Machine-learning estimates, not calculations

Pa-3 PtP2(100) on Amm2 BaTiO3(100) / ML-predicted r2SCAN+rVV10 / work of interfacial separation 1.26 J/m²
Pmmn TaNi3(010) with a Pnma TiSi(110) overlayer / ML-predicted r2SCAN+rVV10 / work of interfacial separation 4.42 J/m²
P4/nmm PbClF(001) with a Cmcm CaAg(010) overlayer / ML-predicted r2SCAN+rVV10 (remark: this method failed a lab check: work of separation) / work of interfacial separation 1 J/m²
K(110) on Si-ended RuSi(111) (caesium chloride structure) / ML-predicted r2SCAN+rVV10 (remark: this method has passed no lab check, and failed one on pairs that react) / work of separation (WoS) 1.33 J/m²
R-3m HgIn(01-12) on P63/mmc NiAs(10-11) / ML-predicted r2SCAN+rVV10 / work of interfacial separation 1.74 J/m²
Pm-3m ZrRh3(100) with a P6_3/mmc AuSn(10-10) overlayer / ML-predicted r2SCAN+rVV10 / work of interfacial separation 2.86 J/m²
Pm-3m VTc(111) with a Pm-3m YZn(100) overlayer / ML-predicted r2SCAN+rVV10 / work of interfacial separation 4.06 J/m²
I4/mmm NbPd3(001) with a Fd-3m LaMg2(100) overlayer / ML-predicted r2SCAN+rVV10 / work of interfacial separation 2.95 J/m²
P-3m1 ZrSe2(0001) on R-3m RbNdSe2(10-11) / ML-predicted r2SCAN+rVV10 / work of interfacial separation 0.25 J/m²